Estimates for ideal, clean interfaces

## P63/mmc Tc(10-10) on P21/c Bi2O3(010)
estimated r²SCAN+rVV10 results
remark: this method failed a lab check: work of separation
W$_{sep}$: 1.38 J/m2

## chromium tetraboride (100) (Pnnm) deposited on silicon(100) (Fd-3m)
estimated r²SCAN+rVV10 results
remark: this method failed a lab check: work of separation
W$_{sep}$: 3.92 J/m2

## P6/mmm YSi2(10-11) on Pnma Cr3C2(100)
estimated r²SCAN+rVV10 results
W$_{sep}$: 3.31 J/m2

## titanium monosilicide (110) (Pnma) deposited on calcium chloride (110) (Pnnm)
estimated r²SCAN+rVV10 results
remark: this method failed a lab check: work of separation
W$_{sep}$: 0.51 J/m2

## hafnium disilicide (001) (Cmcm) deposited on lead selenide (100) (Fm-3m)
estimated r²SCAN+rVV10 results
remark: this method failed a lab check: work of separation
W$_{sep}$: 0.96 J/m2

## scandium monogermanide (111) (Cmcm) deposited on nickel(111) (Fm-3m)
estimated r²SCAN+rVV10 results
W$_{sep}$: 3.26 J/m2

## yttrium monosilicide (001) (Cmcm) deposited on rhodium(111) (Fm-3m)
estimated r²SCAN+rVV10 results
W$_{sep}$: 3.75 J/m2

## Fd-3m YPt2(111) on Fddd Ag2SeO4(001)
estimated r²SCAN+rVV10 results
remark: this method failed a lab check: work of separation
W$_{sep}$: 2.83 J/m2

## PtSb(10-10) (P6$_{3}$/mmc) deposited on RbHoSe$_{2}$(10-11) (R-3m)
estimated r²SCAN+rVV10 results
remark: this method failed a lab check: work of separation
W$_{sep}$: 0.47 J/m2

## Mo$_{3}$Ga(110) (Pm-3n) deposited on indium bismuthide (001) (P4/nmm)
estimated r²SCAN+rVV10 results
W$_{sep}$: 2.89 J/m2

## Fd-3m La2Sn2O7(100) on P63mc GaN(11-20)
estimated r²SCAN+rVV10 results
W$_{sep}$: 1.62 J/m2

## niobium phosphide (103) (I4$_{1}$md) deposited on NbPd$_{3}$(001) (I4/mmm)
estimated r²SCAN+rVV10 results
W$_{sep}$: 3.93 J/m2

## Pd(001) on MoO2(010) (tugarinovite structure)
estimated r²SCAN+rVV10 results
remark: this method has passed no lab check, and failed one on pairs that react
W$_{sep}$: 1.55 J/m2

## chromium antimonide (0001) (P6$_{3}$/mmc) deposited on tungsten disulfide (0001) (P6$_{3}$/mmc)
estimated r²SCAN+rVV10 results
remark: this method failed a lab check: work of separation
W$_{sep}$: 1.06 J/m2

## LaMg$_{3}$(111) (Fm-3m) deposited on TiIr$_{3}$(110) (Pm-3m)
estimated r²SCAN+rVV10 results
W$_{sep}$: 4.06 J/m2

## hafnium pentatelluride (021) (Cmcm) deposited on lithium antimonide (110) (Fm-3m)
estimated r²SCAN+rVV10 results
remark: this method failed a lab check: work of separation
W$_{sep}$: 0.65 J/m2

## P4/mmm FePt(001) on R-3m Sb(0001)
estimated r²SCAN+rVV10 results
W$_{sep}$: 2.39 J/m2

## NdCd(100) (Pm-3m) deposited on gold(111) (Fm-3m)
estimated r²SCAN+rVV10 results
W$_{sep}$: 3.14 J/m2

## R-3m CaCN2(11-20) on Pna21 ZnSiN2(100)
estimated r²SCAN+rVV10 results
W$_{sep}$: 1.35 J/m2

## tungsten carbide (10-11) (P-6m2) deposited on titanium(10-10) (P6$_{3}$/mmc)
estimated r²SCAN+rVV10 results
W$_{sep}$: 4.88 J/m2

## LaMg$_{2}$(100) (Fd-3m) deposited on PtGeSe(100) (Pca2$_{1}$)
estimated r²SCAN+rVV10 results
remark: this method failed a lab check: work of separation
W$_{sep}$: 2.44 J/m2

## yttrium disilicide (001) (I4$_{1}$/amd) deposited on copper dialuminide (101) (I4/mcm)
estimated r²SCAN+rVV10 results
W$_{sep}$: 2.34 J/m2

## NiMnSb(100) (F-43m) deposited on terbium arsenide (100) (Fm-3m)
estimated r²SCAN+rVV10 results
W$_{sep}$: 2.55 J/m2

## I4/mmm ZrH2(101) on I4/mcm Ta5Ge3(101)
estimated r²SCAN+rVV10 results
W$_{sep}$: 2.69 J/m2